Machine-learning estimates, not calculations

When P on the Hf sublattice as a nearest neighbour of F substituting for O in monoclinic HfO2 is calculated with estimated HSE06 (remark: shallow levels aren't counted), the +2/0 charge-state transition energy above the VBM is 3.87 eV.

We ran ML-r2SCAN on P(Se) diffusing via V(Se) in charge state +1 in ZnSe (F-43m) (zinc-blende) and found that its energy barrier for diffusion (excluding formation) is 1.64 eV.